Surrogate-model predictions

With estimated r²SCAN+rVV10, we obtain for I4/mmm NbPd3(001) on P42/mnm MoO2(100) a work of separation of 3 J/m².

With estimated r²SCAN+rVV10, we obtain for Cu(111)/SrHfO3(001) (remark: this method failed a lab check: a work of adhesion's change between two substrates) a work of separation of 1.15 J/m².